Surrogate-model predictions

When YPtSb(110) on a RbPrSe2(10-14) substrate is calculated with ML-estimated r²SCAN+rVV10, the work of separation is 0.81 J/m².

We ran ML-estimated r²SCAN+rVV10 on trigonal La2O3(0001) on an YF3(101) substrate and found that its work of separation is 1.22 J/m².

When Nb(110) on a Sc2Si2O7(110) substrate is calculated with ML-estimated r²SCAN+rVV10 (remark: this method failed a lab check: work of separation), the work of separation is 1.58 J/m².

When tetragonal MoO2(100) on a Pt(110) substrate is calculated with ML-estimated r²SCAN+rVV10, the work of separation is 1.73 J/m².

We ran ML-estimated r²SCAN+rVV10 on Nb(110) on an Yb(100) substrate and found that its work of separation is 2.19 J/m².

We ran ML-estimated r²SCAN+rVV10 on R-3c AlF3(11-20) on Fm-3m Rb2PtCl6(110) and found that its work of separation is 0.52 J/m².

When PrMg(110) on a Bi(01-12) substrate is calculated with ML-estimated r²SCAN+rVV10, the work of separation is 1.56 J/m².

We ran ML-estimated r²SCAN+rVV10 on Pt2Si(100) on a Nb5B6(010) substrate and found that its work of separation is 4.1 J/m².

When Cmcm Nb2B3(010) on P63mc CdBr2(0001) [4H polytype] is calculated with ML-estimated r²SCAN+rVV10 (remark: this method failed a lab check: work of separation), the work of separation is 0.83 J/m².

We ran ML-estimated r²SCAN+rVV10 on Fm-3m BaTe(100) on F-43m BN(110) and found that its work of separation is 0.46 J/m².

When BiAlO3(11-20) on a Ga2AsP(112) [zincblende (110)] substrate is calculated with ML-estimated r²SCAN+rVV10, the work of separation is 1.51 J/m².

We ran ML-estimated r²SCAN+rVV10 on Pt(100) on a K2PdCl4(100) substrate (remark: this method failed a lab check: work of separation) and found that its work of separation is 0.28 J/m².